RhScZn2In2 (No. 156) was studied in ML-DFT-r2SCAN, where its universal anisotropy factor AU equals 1.1. KSnP (No. 186) was studied in ML-r²SCAN+rVV10, where its universal anisotropy factor AU equals 0.7. Within ML-r²SCAN+rVV10, ordered RaSe0.75S0.25 (No. 166) is found to have a universal anisotropy factor AU of 1.1. Ni3Ag (No. 59) was studied in ML-DFT-r2SCAN, where its universal anisotropy factor AU equals 0.6. Within ML-r²SCAN+rVV10, Zn2OTe (Pna21) is found to have a universal anisotropy factor AU of 0.4. Within ML-r²SCAN+rVV10, H38C26Cl6O7 (C2/c) is found to have a universal anisotropy factor AU of 1.5. Within ML-r²SCAN+rVV10, ZnH10C6SeN4O8 (No. 13) is found to have a universal anisotropy factor AU of 4. Within ML-DFT-r2SCAN, Ge5As4Te (No. 12) is found to have a universal anisotropy factor AU of 1.9. Within ML-DFT-r2SCAN, LiPbB5O9 (No. 14) is found to have a universal anisotropy factor AU of 1.7. Within ML-r²SCAN+U, BaGe(PO4)2 (P-1) is found to have a universal anisotropy factor AU of 1.2. Within ML-DFT-r2SCAN, Ti2PdZn8 (No. 12) is found to have a universal anisotropy factor AU of 2.1. Y2Pd2Ca (No. 127) was studied in ML-DFT-r2SCAN, where its universal anisotropy factor AU equals 0.7. Within ML-DFT-r2SCAN, Ta7Nb28V4NiSe16S16 (No. 12) is found to have a universal anisotropy factor AU of 0.6. Ta3In5Cu2O17 (No. 1) was studied in ML-DFT-r2SCAN, where its universal anisotropy factor AU equals 0.4. Within ML-DFT-r2SCAN, IrCoB2 (No. 26) is found to have a universal anisotropy factor AU of 0.4. Within ML-DFT-r2SCAN, Sr4ZnSn3 (No. 25) is found to have a universal anisotropy factor AU of 0.3.